ML estimates for possibly hypothetical materials (not simulated directly)

Calculations on a neutral missing Ce atom in LaCe3O6 [No. 5] (Ce-rich) with ML-r²SCAN yield an energy of formation of 5.01 eV.
Calculations on a (110) slab of Sb7Li [No. 129] with ML-r²SCAN yield a specific surface energy of 0.26 J m-2.